Estimates for ideal, clean interfaces

Ca(110) on a Ni3Sn4(100) substrate
functional: ML-predicted r²SCAN+rVV10
work of separation per unit area: 2.2 J m-2

NbPd3(001) on a Cu2ZnGeS4(001) substrate
functional: ML-predicted r²SCAN+rVV10
remark: this method failed a lab check: work of separation
work of separation per unit area: 2.2 J m-2

FeP2(101) on a PbClF(001) substrate
functional: ML-predicted r²SCAN+rVV10
work of separation per unit area: 0.7 J m-2

MoB2(01-12) on a Th(111) substrate
functional: ML-predicted r²SCAN+rVV10
work of separation per unit area: 3.6 J m-2

CaZnF4(001) on a GaP(100) substrate
functional: ML-predicted r²SCAN+rVV10
work of separation per unit area: 1 J m-2

YIr2(111) on an AlB2(0001) substrate
functional: ML-predicted r²SCAN+rVV10
work of separation per unit area: 4.4 J m-2

YH2(111) on a NiSb2(010) substrate
functional: ML-predicted r²SCAN+rVV10
work of separation per unit area: 1.4 J m-2

BiTi8O7(010) on a Ta2AlC(0001) substrate
functional: ML-predicted r²SCAN+rVV10
work of separation per unit area: 3.6 J m-2

NaN3(11-20) on a LiF(100) substrate
functional: ML-predicted r²SCAN+rVV10
work of separation per unit area: 0.3 J m-2

W5Si3(100) on a ScNi2(100) substrate
functional: ML-predicted r²SCAN+rVV10
work of separation per unit area: 3.6 J m-2

Rb2S(110) on a Sc2S3(001) substrate
functional: ML-predicted r²SCAN+rVV10
work of separation per unit area: 0.8 J m-2

ScAl3(110) on a NaBr(100) substrate
functional: ML-predicted r²SCAN+rVV10
remark: this method failed a lab check: work of separation
work of separation per unit area: 0.4 J m-2

CrB(111) on a CuAl(10-1) substrate
functional: ML-predicted r²SCAN+rVV10
work of separation per unit area: 3 J m-2

ThIr5(0001) on an AlTi4N3(0001) substrate
functional: ML-predicted r²SCAN+rVV10
work of separation per unit area: 7 J m-2

P63/mcm Hf5Si3(10-11) on P63/mmc Co(10-11)
functional: ML-predicted r²SCAN+rVV10
work of separation per unit area: 4 J m-2

F-43m ScPtSb(110) on I-42d ZnSiAs2(110)
functional: ML-predicted r²SCAN+rVV10
work of separation per unit area: 1.4 J m-2

LiPb(11-20) on a HfSi(001) substrate
functional: ML-predicted r²SCAN+rVV10
work of separation per unit area: 1.4 J m-2

interface between Li(110) and PbWO4(001)
functional: ML-predicted r²SCAN+rVV10
remark: this method failed a lab check: a work of adhesion's change between two substrates
interface separation energy: 1.5 J m-2

MgAu(110) on a Sc5Si3(0001) substrate
functional: ML-predicted r²SCAN+rVV10
work of separation per unit area: 2.1 J m-2

Co2Si(001) on a KI(110) substrate
functional: ML-predicted r²SCAN+rVV10
remark: this method failed a lab check: work of separation
work of separation per unit area: 0.7 J m-2

Co2AlSi2(0001) on a NbB(010) substrate
functional: ML-predicted r²SCAN+rVV10
work of separation per unit area: 4.6 J m-2

Nb5Si3(110) on a FeNi3(111) substrate
functional: ML-predicted r²SCAN+rVV10
work of separation per unit area: 4 J m-2

Al(111) on an Er2O2Se(0001) substrate
functional: ML-predicted r²SCAN+rVV10
remark: this method failed a lab check: work of separation
work of separation per unit area: 1.2 J m-2

TmTl(111) on a hexagonal C(0001) substrate
functional: ML-predicted r²SCAN+rVV10
work of separation per unit area: 1 J m-2